Approximate values from a learned model for real and hypothetical materials (not calculations).

ML-r²SCAN+U run on Gd3Mo3O8S2 [P21/m] finished: electron effective mass = 4 electron masses
ML-r²SCAN+rVV10 run on triclinic C₂₂H₃₀N₄O₂ [P1̄] finished: electron effective mass = 6 electron masses
ML-r²SCAN run on cubic Ag₄(CrO₄)Se [P2₁3] finished: electron effective mass = 1.8 electron masses
ML-r²SCAN+U run on tetragonal Na₄MnCl₆H [I4̄m2] finished: electron effective mass = 7 electron masses
ML-r²SCAN+rVV10 run on orthorhombic CsGd₂CuS₄ [Cmcm] finished: electron effective mass = 0.7 electron masses
ML-r²SCAN+rVV10 run on monoclinic H₂SeF₆ [C2/c] finished: electron effective mass = 4 electron masses
ML-r²SCAN+rVV10 run on trigonal CuScS₂ [P3m1] finished: electron effective mass = 0.9 electron masses
ML-r²SCAN run on tetragonal Ra₃Y₂In₄S₁₂ [P4/mbm] finished: electron effective mass = 0.5 electron masses
ML-r²SCAN run on monoclinic Y₆Zr₃AsN₃O₉ [C2/m] finished: electron effective mass = 0.8 electron masses
ML-r²SCAN run on tetragonal Ag₃NaS₂ [I4₁/a] finished: electron effective mass = 0.3 electron masses
ML-r²SCAN run on Na2Ba2Te2O9 [P63/mmc] finished: electron effective mass = 0.5 electron masses
ML-r²SCAN run on NpTaO4 [P2/c] finished: electron effective mass = 3 electron masses